Estimates, from a fitted model

For each compound: ML-estimated band gap [electron volts]; ML-estimated volume per atom [Å³]; ML-estimated linear thermal expansion coefficient [10⁻⁶/K]
Bi1 Cu1 Eu1 S3 is 1.21 22.9 13.5
Al$_{1.08}$In$_{0.92}$Se$_3$ is 2.40 26.5 9.8
Ba$_3$Si$_{0.4}$Sb$_{2.6}$Se$_8$ is 1.30 30.4 17.1
Cu3 Li1 Se4 V1 is 1.49 20.8 13.1
As1 Co3 Ge3 Na3 S13 is 1.94 22.2 15.9
SnP$_{1.4}$As$_{0.6}$S$_6$ is 2.39 24.7 17.3
Nd$_{1.43}$Fe$_{0.57}$TiS$_5$ is 0.55 20.3 12.5
Al1 O4 Rh1 Zn1 is 2.77 10.24 6.5
Mn0.15Hg0.85WO4 is 3.16 13.36 9.9
Cd2BiTe3 is 0.59 31.8 15.7
Br1 Cd1 Te1 is 2.17 31.1 21.2
Cl4 In1 Li1 O12 is 6.25 14.63 37.5
Cu3 S3 Y1 is 1.67 17.66 12.9
SrBa$_{0.7}$Cu$_{0.3}$SF is 2.94 23.1 18.8
Cs2 Rh1 S8 is 1.73 27.4 26.1
BaSn$_{0.98}$Fe$_{0.02}$O$_3$ is 2.97 13.84 9.1